Learned estimates of DFT results for real and hypothetical materials (not calculations):

Within ML-r2SCAN, BiHfPZr (P-3m1, #164) is found to have a wavelength of the reflectance dip of 519 nm.
Ti2Si7Os3W (Cmcm) was studied in ML-r2SCAN, where its wavelength of the reflectance dip equals 548 nm.
Within ML-r2SCAN, As5Co2Mg4 (P2/m, #10) is found to have a wavelength of the reflectance dip of 453 nm.
Au3Ga6Y2 (P-62m, #189) was studied in ML-r2SCAN, where its wavelength of the reflectance dip equals 567 nm.
ScNi4Ir (F-43m) was studied in ML-r2SCAN, where its wavelength of the reflectance dip equals 518 nm.
Tb4Ni7Ge6 (Amm2) was studied in ML-r2SCAN, where its wavelength of the reflectance dip equals 437 nm.
Ni3Pt2Rh (P2/m, #10) was studied in ML-r2SCAN, where its wavelength of the reflectance dip equals 520 nm.
Ag4Ga2Nb2Se13Sn2 (P4/mmm, #123) was studied in ML-r²SCAN+rVV10, where its wavelength of the reflectance dip equals 547 nm.